Ba2CuTaTe5 [P1], Rb on Ba's site / ML-r2SCAN with HSE06 band edges (remark: further charges may be stable) / E(0/−) - E_VBM: 0.04 eV
GaAlSe2 [I4/mcm], F on Se's site / ML-r2SCAN with HSE06 band edges (remark: further charges may be stable) / E(0/−) - E_VBM: 0.54 eV
Ra(NO3)2 [Pa-3], interstitial O / ML-r2SCAN with HSE06 band edges (remark: further charges may be stable) / E(0/−) - E_VBM: 3.49 eV
Al4 As1 Ga4 P6 Sb1 [P-1, #2], C replacing Sb (C_Sb) / ML-r2SCAN with HSE06 band edges (remark: further charges may be stable) / E(0/−) - E_VBM: 0.03 eV
S4 Te1 Zn5 [I-4m2, #119], Te vacancy (V_Te) / ML-r2SCAN with HSE06 band edges (remark: further charges may be stable) / E(0/−) - E_VBM: 1.53 eV
Ba2 O6 Te1 Zn1 [Fm-3m, #225], K replacing Ba (K_Ba) / ML-DD-RSH-CAM (remark: further charges may be stable) / E(0/−) - E_VBM: 1.24 eV
SrO2 [C2/c], N on O's site / ML-HSE06 hybrid DFT (remark: further charges may be stable) / E(0/−) - E_VBM: 3.11 eV
GaAlAs2 [P-4m2], Mg on Ga's site / ML-HSE06 hybrid DFT (remark: further charges may be stable) / E(0/−) - E_VBM: 0.02 eV
Cd1 Cu2 Se2 Si1 Te2 [Fmm2, #42], Li replacing Cd (Li_Cd) / ML-DD-RSH-CAM (remark: further charges may be stable) / E(0/−) - E_VBM: 0.02 eV
Ag2 Cd1 Ge1 Se3 Te1 [Cm, #8], Te vacancy (V_Te) / ML-HSE06 hybrid DFT (remark: further charges may be stable) / E(0/−) - E_VBM: 0.65 eV
As3 Ga5 O3 [Pmm2, #25], Mg replacing Ga (Mg_Ga) / ML-DD-RSH-CAM (remark: further charges may be stable) / E(0/−) - E_VBM: 0.43 eV
Al7 B1 N8 [Cm, #8], Be replacing B (Be_B) / ML-r2SCAN with HSE06 band edges (remark: further charges may be stable) / E(0/−) - E_VBM: 1.05 eV
S1 Te7 Zn8 [P-42m, #111], Li replacing Zn (Li_Zn) / ML-r2SCAN+rVV10 with HSE06 band edges (remark: further charges may be stable) / E(0/−) - E_VBM: 0.04 eV
Cu1 Ga1 Se3 Zn1 [Cm, #8], Si replacing Ga (Si_Ga) / ML-r2SCAN with HSE06 band edges (remark: further charges may be stable) / E(0/−) - E_VBM: 1.36 eV
magnesium orthosilicate [Pnma, #62], Al replacing Si (Al_Si) / ML-HSE06 hybrid DFT (remark: further charges may be stable) / E(0/−) - E_VBM: 1.27 eV
gallia [C2/m, #12], Ni replacing Ga (Ni_Ga) / ML-HSE06 hybrid DFT (remark: further charges may be stable) / E(0/−) - E_VBM: 1.66 eV